Machine-learning estimates, not calculations

With estimated HSE06, we obtain for the Na_Hf-Sc_Hf complex in monoclinic HfO2 in P21/c a pair binding energy at total charge -4 of -0.55 eV.

Calculations on Al occupying one W site and the H interstitial on neighbouring sites in bulk 2H-WS2 with ML-HSE06 yield a complex binding energy, Al_W(-2) + H_i(+1) → Al_W–H_i(-1) of 1.5 eV.

Calculations on Mn on the Zr sublattice with a single Sc atom replacing Hf as its nearest neighbour in HfZrO4 in Pc (an ordered alloy) with ML-HSE06 yield a binding energy (positive if they attract) (between neutral defects) of 0.64 eV.

With ML-predicted HSE06, we obtain for a single In atom replacing Si and substitutional La on the Si site on neighbouring sites in β-Si3N4 a binding energy when E_F lies at the valence band's top of 0.51 eV.

Calculations on substitutional Hf on the Ga site with Cl at a site normally held by As as its nearest neighbour in CuAu-I ordered InGaAs2 in P-4m2 (an ordered alloy) with ML-HSE06 yield a binding energy (Fermi level at the conduction band's bottom) of 0.44 eV.

With surrogate HSE06, we obtain for the first-neighbour pair formed by F at a site normally held by O and substitutional Fe on the Si site in α-quartz SiO2 a pair binding energy at total charge 0 of 2.25 eV.

With surrogate HSE06, we obtain for a single Zr vacancy directly beside an empty Zr lattice site in m-ZrO2 a charge-neutral pair binding energy of 1.06 eV.

With ML-hybrid DFT (HSE06), we obtain for Mg on Ti's site next to interstitial vanadium (V, which isn't a vacancy) in anatase TiO2 in I41/amd a binding energy (positive if they attract) (Mg_Ti(-2) + vanadium_i(+2) → Mg_Ti–vanadium_i(0)) of 0.73 eV.

Calculations on the nearest-neighbour pair of an empty Ga lattice site and Mg at a site normally held by Ga in wurtzite GaN in P63mc with estimated HSE06 yield a fixed-charge binding energy (q = 0) of 0.56 eV.

Calculations on a complex of W at an Al site and an Y_Al substitution in alpha-Al2O3 in R-3c with ML-estimated HSE06 yield a pair binding energy at total charge 0 of 0.21 eV.

Calculations on a complex of substitutional Ag on the Si sublattice and C at a Si site in diamond cubic Si with surrogate HSE06 yield a binding energy associated with Ag_Si(-1) + C_Si(0) → Ag_Si–C_Si(-1) of 0.91 eV.

Calculations on S in place of one O atom paired with a Zr atom occupying a La site in hexagonal La2O3 with surrogate HSE06 yield a binding energy (Fermi level at mid-gap) of 0.66 eV.

With surrogate HSE06, we obtain for substitutional sulfur on the antimony sublattice beside aluminum on the gallium site in GaSb-I a binding energy for E_F pinned at mid-gap of 0.21 eV.

Calculations on Ta on the Al sublattice directly beside the Al vacancy in zinc-blende AlAs in F-43m with ML-estimated HSE06 yield a fixed-charge binding energy for Ta_Al(+1) + v_Al(-3) → Ta_Al–v_Al(-2) of 1.35 eV.

With surrogate HSE06, we obtain for Te on N's site next to Ti on Al's site in wurtzite AlN a binding energy at E_F = mid-gap of -0.09 eV.

With ML-estimated HSE06, we obtain for the first-neighbour pair formed by the Al_Ge substitutional defect and Te substituting for Ge in germanium a binding energy of the pair in charge state +1 of 0.84 eV.

Calculations on the first-neighbour pair formed by a single Ni atom replacing Zn and the Sc_Zn substitutional defect in zinc-blende ZnS in F-43m with ML-predicted HSE06 yield an energy gain upon Ni_Zn(-1) + Sc_Zn(+1) → Ni_Zn–Sc_Zn(0) of 0.5 eV.

Calculations on the nearest-neighbour pair of the Na-on-W substitution and the P-on-W substitution in bulk 2H-WSe2 with surrogate HSE06 yield a charge-conserving binding energy for Na_W(-1) + P_W(-1) → Na_W–P_W(-2) of 0.76 eV.

Calculations on Sb in place of one Si atom beside N in place of one Si atom in SiGe, ordered as zinc blende (the real alloy is random) with estimated HSE06 yield a binding energy (positive if they attract) (between neutral defects) of 0.99 eV.

With ML-estimated HSE06, we obtain for P substituting for S as a nearest neighbour of substitutional Na on the Mo site in bulk 2H-MoS2 a binding energy (Fermi level at the valence band's top) of 1.22 eV.

Calculations on a Na_i interstitial beside an Al_Zn substitution in wurtzite ZnO with ML-predicted HSE06 yield a neutral-state association energy of -0.55 eV.

With ML-HSE06, we obtain for the Mn_Ga-Ni_i pair in β-Ga2O3 a binding energy of the +2 complex of 0.28 eV.

With ML-predicted HSE06, we obtain for C on Sc's site next to S on O's site in cubic Sc2O3 a pair binding energy for a Fermi level at the conduction band's bottom of 1.91 eV.

Calculations on a complex of substitutional boron and a vanadium interstitial in C in Fd3̄m with estimated HSE06 yield a pairing energy (energy released on pairing) for (B(C)–vanadiumᵢ)⁰ from B(C)⁻¹ + vanadiumᵢ⁺¹ of 1.53 eV.

With surrogate HSE06, we obtain for tantalum at a hafnium site paired with a hafnium atom at an interstitial site in hafnon (HfSiO4) a binding energy (positive if they attract) (Ta_Hf(+1) + Hf_i(+4) → Ta_Hf–Hf_i(+5)) of -1.24 eV.

With ML-predicted HSE06, we obtain for As on Zn's site next to Li on Ga's site in InGaZnO4 in P2/m (an ordered alloy) a binding energy with the Fermi level at the valence band's top of 0.38 eV.

With surrogate HSE06, we obtain for a complex of the Mn_i defect and an extra C atom between lattice sites at nearest-neighbour separation in zinc-blende GaAs in F-43m a binding energy for E_F pinned at the valence band's top of 0.6 eV.

Calculations on B substituting for Si next to Mg substituting for Si in 4H-SiC in P63mc with estimated HSE06 yield a binding energy for B_Si(-1) + Mg_Si(0) → B_Si–Mg_Si(-1) of 0.49 eV.

With surrogate HSE06, we obtain for the S_Se-K_i pair in zinc-blende ZnSe a binding energy in the neutral charge state of 0.07 eV.